Estimates, from a fitted model

Columns: ML-estimated heat of formation [eV/atom]; ML-estimated Debye temperature [kelvin]; ML-estimated compression modulus [GPa]; ML-estimated thermal conductivity [W/(m K)]
GdNaRb2Cl6 (Fm-3m): -2.43 200 21.8 0.98
SrFe2S4: -1.07 258 34.6 2.69
N3Pt: 0.63 315 80 37.6
Rb2ReBr6: -1.23 124 14.8 0.65
Nd3Bi2S2Br11: -1.60 154 27.0 0.460
W0.2Mo0.8S2O9: -1.51 279 19.3 3.09
SrGeOS2: -1.77 286 42.2 1.64
Ni7Se2: -0.15 322 149 8.2
Sr2Cr2CdPbO8: -2.27 355 98 1.42
La5Cu3 (P6_3/mcm): -0.17 149 38.8 5.00
MgPt2: -0.60 268 174 42.7
Al4SiO4 (Cmc21): -2.49 630 112 6.6
SiP2PdO8: -2.31 423 40.3 6.3
Ag2ZrF2(SO3)2: -1.82 246 37.2 0.85
La1.9Nd0.1O3: -3.74 355 116 2.44
Ge2Bi2Se5 (P-3m1): -0.36 192 47.2 0.73